Estimates for ideal, clean interfaces

Calculations on the hexagonal TiB2(10-12)/orthorhombic Na2PtO2(010) interface with surrogate r²SCAN+rVV10 (remark: this method failed a lab check: work of separation) yield an ideal work of separation of 1.9 J/m². With surrogate r²SCAN+rVV10, we obtain for the tetragonal HfH2(112)/face-centered cubic Pd(110) interface an ideal work of separation of 4.08 J/m².